These calculated values have been blurred a little, so none is exact.

In this work, the metastable (-/0) defect level below the bottom of the conduction band for B on C's site next to Be on Si's site in 4H-SiC (P63mc) (remark: B_C–Be_Si can rearrange into a lower defect) at the approximate HSE level is about 2.83 eV.
Approximate HSE06 (VASP, unrelaxed) puts the electron Schottky barrier shift ΔφBn for substitutional Se on Si site 6, coordinated by 7 Ti and 2 Si, on the film side of the interface between Si and amorphous Ti0.50Si0.50 (wide sample 3) at -0.14 eV.
If approximate HSE is used for the complex formed by Ga-site Ca and Ga-site Zn in monoclinic gallia (remark: the host may rearrange around Ca_Ga–Zn_Ga(+1)), the resulting Eb ((Ca_Ga-Zn_Ga)• formed from Ca_Ga× + Zn_Ga•, energy released on pairing) is about -0.3 eV.
The approximate r2SCAN+rVV10 with HSE06 band edges ΔEv (PbI2 relative to HfSe3) for HfSe3 on PbI2 (remark: this method failed a lab check: barrier for holes) is -1.1 eV.
The table lists the approximate r²SCAN energy of partitioning from GaN into Al0.25Ga0.75N for interstitial H at the Al0.25Ga0.75N/GaN(0001) interface (2.85×10¹⁴ cm⁻²) as 0.0 eV.
At the approximate r²SCAN level, the upper limit on E_mig for 3D diffusion for B diffusing interstitially in gallium(III) nitride (GaN) (triply positive) is 2.41 eV.
Next is a (10-12) grain boundary in Ru with O in hole 1 and O in hole 3, where approximate r²SCAN puts the segregation energy normalised per defect at about -1.58 eV.
Going by approximate r²SCAN, the metastable (0/+) defect level above the top of the valence band for the complex formed by P-site Se and the H interstitial in indium(III) phosphide (InP) should be about -0.22 eV.
For the energy of segregation from the silicon interior to the interface for Sn incorporated on Ge or Si sites at the boundary between the Ge layer and the underlying Si(110) (1.59×10¹⁴ cm⁻²), the approximate HSE value is about -0.01 eV.
The approximate PBE0 functional places the (3-/2-) defect level above the top of the valence band for a vacancy of Al next to a vacancy of O in rhombohedral LaAlO3 (R-3c) at 5.6 eV.
Within the approximate r²SCAN approximation, the segregation energy from bulk Al0.5Ga0.5As for Be in place of Al or Ga at the interface of Al0.5Ga0.5As on GaAs(001) (0.78×10¹⁴ per cm²) takes the value about -0.18 eV.
Checked the approximate r²SCAN energy of segregation from the germanium interior to the interface for N incorporated on Ge or Si sites at the boundary between the Ge layer and the underlying Si(001) (1.69×10¹⁴ cm⁻²) (remark: another sort of site lies lower) and got about -0.52 eV.
The table lists the approximate HSE06 with spin–orbit coupling impurity segregation energy from the bulk for Ga for Si in plane 2 (site 4, with 2 Co and 3 Si as neighbours) at a contact of amorphous Co0.50Si0.50 on Si, sample 1 as about -1.17 eV.
